# Output of a DFT surrogate

hexagonal SbPoBr (#186) | ML-r²SCAN+rVV10 shifted to the HSE06 gap | onset of direct absorption at 10 per μm: 1.80 eV
monoclinic SrSF (#12) | ML-r²SCAN+rVV10 shifted to the HSE06 gap | onset of direct absorption at 10 per μm: 4.99 eV
monoclinic Sr3Ga2O6 (#15) | ML-r²SCAN shifted to the HSE06 gap | onset of direct absorption at 10 per μm: 5.58 eV
trigonal H3P7O9 (#157) | ML-r²SCAN shifted to the HSE06 gap | onset of direct absorption at 10 per μm: 5.97 eV
orthorhombic Ba2ZnP2 (#72) | ML-r²SCAN+rVV10 shifted to the HSE06 gap | onset of direct absorption at 10 per μm: 2.16 eV
monoclinic CaHfF6 (#11) | ML-r²SCAN+rVV10 shifted to the HSE06 gap | onset of direct absorption at 10 per μm: 10.00 eV
monoclinic BaTa2O6 (#14) | ML-r²SCAN shifted to the HSE06 gap | onset of direct absorption at 10 per μm: 5.46 eV
C10H4F2 (P21/c) | ML-r²SCAN shifted to the HSE06 gap with spin–orbit coupling | onset of direct absorption at 10 per μm: 3.64 eV
HoTmMn2O6 (R32) | ML-r²SCAN+U shifted to the HSE06 gap | onset of direct absorption at 10 per μm: 1.98 eV
triclinic Ge16H12Pd3N2O16 (#2) | ML-r²SCAN+rVV10 shifted to the HSE06 gap | onset of direct absorption at 10 per μm: 3.46 eV
LiNa3Br4 (Cmmm) | ML-r²SCAN+rVV10 shifted to the HSE06 gap | onset of direct absorption at 10 per μm: 6.51 eV
rhombohedral ZnAl2SiN4 (#148) | ML-r²SCAN+rVV10 shifted to the HSE06 gap | onset of direct absorption at 10 per μm: 6.01 eV
cubic MgSe (#225) | ML-r²SCAN+rVV10 shifted to the HSE06 gap | onset of direct absorption at 10 per μm: 4.34 eV
rhombohedral Li2ThCl4 (#160) | ML-r²SCAN+U shifted to the HSE06 gap | onset of direct absorption at 10 per μm: 1.99 eV
triclinic C32H22F2N6NiSe4 (#2) | ML-r²SCAN+rVV10 shifted to the HSE06 gap | onset of direct absorption at 10 per μm: 3.42 eV
rhombohedral Sr2SnGe4Te4Se3 (#166) | ML-r²SCAN+rVV10 shifted to the HSE06 gap | onset of direct absorption at 10 per μm: 1.67 eV
cubic CaS2 (#205) | ML-r²SCAN+rVV10 shifted to the HSE06 gap | onset of direct absorption at 10 per μm: 4.26 eV
orthorhombic NaBiGeS3 (#19) | ML-r²SCAN shifted to the HSE06 gap | onset of direct absorption at 10 per μm: 2.51 eV
tetragonal Rb3B6O10I (#99) | ML-r²SCAN shifted to the HSE06 gap | onset of direct absorption at 10 per μm: 6.75 eV
monoclinic Cs2LiZrI6 (#12) | ML-r²SCAN+rVV10 shifted to the HSE06 gap | onset of direct absorption at 10 per μm: 2.20 eV
Li2Fe2PdO6 (P1) | ML-r²SCAN+U shifted to the HSE06 gap | onset of direct absorption at 10 per μm: 3.25 eV
hexagonal ordered Ba0.4Sr0.6MgH2Cl2 (#169) | ML-r²SCAN shifted to the HSE06 gap | onset of direct absorption at 10 per μm: 6.05 eV
monoclinic Ca3Al2PuN6 (#12) | ML-r²SCAN shifted to the HSE06 gap | onset of direct absorption at 10 per μm: 2.13 eV
Tb2Ge2O7 (P41212) | ML-r²SCAN shifted to the HSE06 gap | onset of direct absorption at 10 per μm: 6.54 eV